Machine-learning estimates, not calculations

Crystal; Space group; Case; Theory; Migration barrier [eV]
ZnO; P63mc; La migration by the vacancy mechanism, wurtzite, on Zn's site, paired with a vacancy of Zn, charge -1; ML-estimated r2SCAN; 1.57
GeO2; P3121; P migration by the interstitial mechanism, α-quartz, charge +1; estimated r2SCAN; 1.21
cuprite red copper oxide; -; Zr hopping between interstitial positions, net charge +4; surrogate r2SCAN; 1
monoclinic hafnium(IV) oxide; -; vanadium hopping between interstitial positions, doubly positive; estimated r2SCAN; 2.87
indium monophosphide (InP); -; Ba hopping between interstitial positions, doubly positive; surrogate r2SCAN; 1.27
Si3N4; P63/m; Cd migration by the interstitial mechanism, β-phase, charge 0; ML-r2SCAN; 0.09
ZrO2; P21/c; S migration by the interstitial mechanism, monoclinic, charge 0; estimated r2SCAN; 1.82
zinc telluride (ZnTe); -; Cr hopping between interstitial positions, triply positive; ML-predicted r2SCAN; 1.06
AlN; P63mc; As migration by the interstitial mechanism, wurtzite, charge 0; ML-predicted HSE06; 1.22
Si; Fd-3m; Sb migration by the interstitial mechanism, diamond-cubic, charge -1; ML-r2SCAN; 0.81
rutile titanium(IV) oxide; -; Se hopping between interstitial positions, net charge +6; ML-predicted r2SCAN; 1.15
diamond-cubic carbon; -; Ag hopping between interstitial positions, singly positive; surrogate r2SCAN; 3.93
SiGe; F-43m; Ni migration by the interstitial mechanism, ordered zinc-blende, charge +1; ML-r2SCAN; 0.27
fluorite-type nickel disilicide; -; Va_Ni-mediated Ge_Ni diffusion; ML-predicted r2SCAN; 3.19
corundum aluminum(III) oxide; -; Va_O-mediated Te_O diffusion, doubly positive; ML-HSE06; 3.25
bixbyite yttrium sesquioxide; -; Va_Y-mediated B_Y diffusion, triply negative; ML-estimated HSE06; 2.2
SiC; F-43m; vanadium migration by the interstitial mechanism, 3C, charge +2; surrogate HSE06; 2.83
cadmium(II) telluride (CdTe); -; Va_Te-mediated F_Te diffusion, singly positive; ML-estimated r2SCAN; 1.63
hexagonal boron nitride; -; Pd hopping between interstitial positions, doubly positive; ML-predicted r2SCAN; 0.4
zinc monoselenide (ZnSe); -; Va_Se-mediated F_Se diffusion, triply positive; surrogate HSE06; 1.59
aluminium arsenide (AlAs); -; Va_As-mediated P_As diffusion, triply negative; ML-predicted r2SCAN; 2.77
orthorhombic disilicon dinitride oxide; -; Mn hopping between interstitial positions, triply positive; ML-r2SCAN; 0.67
zinc-blende ZnS; -; Va_S-mediated F_S diffusion, triply positive; surrogate r2SCAN; 1.61
rhombohedral lithium metatantalate; -; Va_O-mediated Se_O diffusion, doubly positive; ML-predicted r2SCAN; 2.3
gallium(III) antimonide (GaSb); -; Re hopping between interstitial positions, singly positive; ML-predicted r2SCAN; 0.75
zinc-blende boron monoarsenide; -; Va_B-mediated Ta_B diffusion, singly positive; surrogate HSE06; 4.16
fluorite-type cobalt disilicide; -; Va_Si-mediated S_Si diffusion; ML-r2SCAN; 1.64
SiO2; P3221; Zr migration by the interstitial mechanism, α-quartz, charge 0; estimated HSE06; 0.78
β-gallium sesquioxide; -; B hopping between interstitial positions, singly positive; ML-r2SCAN; 1.27
ZrSiO4; I41/amd; As migration by the interstitial mechanism, zircon-type, charge +3; surrogate HSE06; 1.34
gallium monoarsenide (GaAs); -; C hopping between interstitial positions, doubly positive; surrogate r2SCAN; 0.98
bixbyite diindium trioxide; -; Mo hopping between interstitial positions, net charge +4; estimated r2SCAN; 1.63